Estimates, from a fitted model

For each compound: ML-estimated lattice constant a [nm]; ML-estimated Debye temperature Θ_D [K]; ML-estimated atomic volume Ω [Å^3]; ML-estimated highest zone-centre phonon frequency [cm⁻¹]; ML-estimated tensile modulus [GPa]
rhombohedral Bi0.57Sb1.43Te4Pb (No. 166) = 0.4340, 162, 32, 152, 51
tetragonal CrMgLiCl6 (No. 136) = 0.6224, 290, 21, 392, 37.3
NaCl-type dysprosium monoselenide = 0.5726, 217, 23, 180, 91
Fm-3m As0.744B0.186O = 0.838, 258, 15.9, 1076, 37.4
P-6 Pr2Ba3Cu9P7 = 0.896, 294, 18.8, 308, 108
rhombohedral Cd0.79Mg0.21CO3 (No. 167) = 0.5451, 416, 11.1, 1455, 96
tetragonal CuCaAs2 (No. 129) = 0.4036, 270, 19.8, 232, 75
hexagonal Sr3CrO3 (No. 176) = 0.793, 335, 18.6, 480, 97
tetragonal VErRbHS5 (No. 96) = 0.857, 222, 23, 1092, 36.4
hexagonal PbCu5Sr5 (No. 187) = 0.710, 193, 28, 174, 39.0
tetragonal Na9CeTe6 (No. 87) = 1.007, 198, 31, 194, 31.5
rhombohedral WTlF6 (No. 148) = 0.743, 113, 21, 717, 10.7
cubic TiAgO2 (No. 225) = 0.3684, 369, 12.3, 682, 135
cubic AlCr0.8Zn0.2Co2 (No. 225) = 0.6082, 495, 11.9, 355, 246
Fm-3m Cd0.8Sr0.2F2 = 0.6050, 321, 13.6, 387, 81
hexagonal Ir4ScB (No. 191) = 0.748, 332, 14.0, 521, 301